Rough figures, taken from calculations and perturbed at random

We ran approximate r2SCAN on Cu(i) in the +2 charge state in TiO2 (rutile, unpaired electrons: 1) and found that its migration barrier (along [0 0 1]) is 0.44 eV.

When Sb(i) in the +3 charge state in quartz-type GeO2 is calculated with approximate r2SCAN, the migration barrier (along [0 0 1]) is 0.65 eV.